Neural-network predictions.

We ran ML-hybrid DFT (HSE06) on rhombohedral CaBa$_{2}$N$_{2}$ (R-3m) and found that its electronic polarisability is 18 Å³ per formula unit.

When monoclinic Nb$_{3}$RePb$_{2}$O$_{12}$ (Pc) is calculated with ML-DFT (r2SCAN), the electronic polarisability is 39 Å³ per formula unit.

We ran ML-DFT (r2SCAN) on Ag2Mg2TiTe4 (I-42m) and found that its electronic polarisability is 46 Å³ per formula unit.

When triclinic ZnInGaTe$_{3}$O (P1) is calculated with ML-r2SCAN and r2SCAN+rVV10, the electronic polarisability is 32 Å³ per formula unit.

We ran ML-DFT (r2SCAN) on monoclinic KBiO$_{2}$ (C2/c) and found that its electronic polarisability is 9 Å³ per formula unit.

When orthorhombic La$_{2}$Te$_{2}$O (Cmc2$_{1}$) is calculated with ML-hybrid DFT (HSE06), the electronic polarisability is 24 Å³ per formula unit.

When orthorhombic Ga$_{3}$VSe$_{2}$S$_{2}$ (Cmm2) is calculated with ML-hybrid DFT (HSE06), the electronic polarisability is 30 Å³ per formula unit.

We ran ML-hybrid DFT (HSE06) on monoclinic TiTaSbO$_{6}$ (C2) and found that its electronic polarisability is 15 Å³ per formula unit.

When orthorhombic Ag$_{2}$GeS$_{3}$ (Cmc2$_{1}$) is calculated with ML-DFT (r2SCAN), the electronic polarisability is 22 Å³ per formula unit.

We ran ML-DFT (r2SCAN) on orthorhombic BiYO$_{3}$ (Cmmm) and found that its electronic polarisability is 11 Å³ per formula unit.

We ran ML-DFT (r2SCAN) on Ca3La6TeH2O15 (Pna21) and found that its electronic polarisability is 44 Å³ per formula unit.

We ran ML-DFT (r2SCAN) on orthorhombic Ag$_{2}$TeSe$_{3}$ (Cmc2$_{1}$) and found that its electronic polarisability is 29 Å³ per formula unit.